Machine-learning estimates, not calculations

Crystal & Functional & Remark & Result \\
\hline
hexagonal magnesium(10$\bar{1}$0)/δ-ZnCl$_{2}$(010) & ML-estimated r2SCAN+rVV10 & this method failed a lab check: work of separation & work of separation (WoS) 0.8 J m⁻² \\
R-3c LaCuO3(11-20) on Fd-3m HfW2(100) & ML-estimated r2SCAN+rVV10 & - & work of separation (WoS) 5.1 J m⁻² \\
I4/mcm Mo5Si3(110) on Pnma BaCl2(100) & ML-estimated r2SCAN+rVV10 & this method failed a lab check: work of separation & work of separation (WoS) 0.8 J m⁻² \\
cubic cadmium fluoride (111)/monoclinic Ag$_{2}$SiS$_{3}$(10$\bar{1}$) & ML-estimated r2SCAN+rVV10 & - & work of separation (WoS) 0.6 J m⁻² \\
Fm-3m Ag(111) on Fd-3m MgAl2O4(111) & ML-estimated r2SCAN+rVV10 & this method failed a lab check: work of separation & work of separation (WoS) 1.7 J m⁻² \\
hexagonal tantalum disilicide (0001)/cubic copper(I) iodide (111)B & ML-estimated r2SCAN+rVV10 & this method failed a lab check: work of separation & work of separation (WoS) 1.4 J m⁻² \\
α-V$_{3}$S(110)/trigonal titanium ditelluride (0001) & ML-estimated r2SCAN+rVV10 & - & work of separation (WoS) 1.3 J m⁻² \\
tetragonal titanium aluminide (110)/C15 NdPt$_{2}$(111) & ML-estimated r2SCAN+rVV10 & - & work of separation (WoS) 3.2 J m⁻² \\
I4/mcm CoSn2(101) on P21212 Pd7Se4(010) & ML-estimated r2SCAN+rVV10 & - & work of separation (WoS) 2.1 J m⁻² \\
MoSi2-type TaNi$_{2}$(001)/tetragonal ditungsten boride (001) & ML-estimated r2SCAN+rVV10 & - & work of separation (WoS) 5.3 J m⁻² \\
Cmcm Pd3S(001) on Pm-3n W(111) & ML-estimated r2SCAN+rVV10 & - & work of separation (WoS) 4.6 J m⁻² \\
Pm-3m NdZn(110) on Fm-3m PbTe(110) & ML-estimated r2SCAN+rVV10 & this method failed a lab check: work of separation & work of separation (WoS) 1.4 J m⁻² \\
cubic lanthanum tristannide (100)/α-MoGe$_{2}$(101) & ML-estimated r2SCAN+rVV10 & - & work of separation (WoS) 2.2 J m⁻² \\
marcasite-type nickel diantimonide (010)/monoclinic Ba$_{2}$ZnO$_{3}$(001) & ML-estimated r2SCAN+rVV10 & this method failed a lab check: work of separation & work of separation (WoS) 1 J m⁻² \\
Pm-3m RuAl(110) on Pm-3m TmAu(111) & ML-estimated r2SCAN+rVV10 & - & work of separation (WoS) 3.1 J m⁻² \\
cubic lithium bromide (100)/scheelite-type SrZnF$_{4}$(001) & ML-estimated r2SCAN+rVV10 & - & work of separation (WoS) 0.9 J m⁻² \\
bcc sodium(110)/cubic MgRh$_{2}$O$_{4}$(110) & ML-estimated r2SCAN+rVV10 & this method failed a lab check: work of separation & work of separation (WoS) 2.7 J m⁻² \\
cubic iridium(110)/tetragonal Nb$_{4}$N$_{5}$(001) & ML-estimated r2SCAN+rVV10 & - & work of separation (WoS) 3.5 J m⁻² \\
P4/nmm ZrS(001) on Pm-3m YbIn(100) & ML-estimated r2SCAN+rVV10 & - & work of separation (WoS) 1.4 J m⁻² \\
B20 PdGa(110)/hexagonal zinc(0001) & ML-estimated r2SCAN+rVV10 & - & work of separation (WoS) 2.2 J m⁻² \\
cubic TbHg(111)/cubic Pd$_{13}$Te$_{3}$(111) & ML-estimated r2SCAN+rVV10 & - & work of separation (WoS) 3.8 J m⁻² \\
potassium(110)/zirconia(101) (tetragonal zirconia structure) stack & ML-estimated r2SCAN+rVV10 & this method failed a lab check: a work of adhesion's change between two substrates & interfacial cleavage energy 0.6 J m⁻² \\
trigonal Ti$_{3}$O(10$\bar{1}$0)/orthorhombic beryllium silicon nitride (010) & ML-estimated r2SCAN+rVV10 & this method failed a lab check: work of separation & work of separation (WoS) 3.8 J m⁻² \\
B2 TbMg(111)/tetragonal Nb$_{4}$O$_{5}$(100) & ML-estimated r2SCAN+rVV10 & - & work of separation (WoS) 3.2 J m⁻² \\
α2-Ti$_{3}$Al(0001)/cubic sodium bromide (110) & ML-estimated r2SCAN+rVV10 & this method failed a lab check: work of separation & work of separation (WoS) 0.8 J m⁻² \\
orthorhombic ruthenium diphosphide (010)/monoclinic bismuth dioxide (100) & ML-estimated r2SCAN+rVV10 & - & work of separation (WoS) 1.6 J m⁻² \\
hexagonal dysprosium(0001)/hexagonal lithium peroxide (10$\bar{1}$0) & ML-estimated r2SCAN+rVV10 & this method failed a lab check: work of separation & work of separation (WoS) 5.9 J m⁻² \\
tantalum nitride (11$\bar{2}$0) [P$\bar{6}$m2]/cubic hafnium oxide (110) & ML-estimated r2SCAN+rVV10 & this method failed a lab check: work of separation & work of separation (WoS) 3.1 J m⁻² \\
WC-type zirconium monotelluride (10$\bar{1}$0)/bcc tungsten(110) & ML-estimated r2SCAN+rVV10 & - & work of separation (WoS) 1.8 J m⁻² \\
cubic niobium monoxide (110)/cubic BaNbO$_{3}$(110) & ML-estimated r2SCAN+rVV10 & - & work of separation (WoS) 2.4 J m⁻² \\
cubic lithium bromide (110)/pyrochlore calcium pyroniobate (110) & ML-estimated r2SCAN+rVV10 & - & work of separation (WoS) 0.6 J m⁻² \\
I4/m Zr5Te4(110) on Fm-3m Ir(110) & ML-estimated r2SCAN+rVV10 & - & work of separation (WoS) 3 J m⁻² \\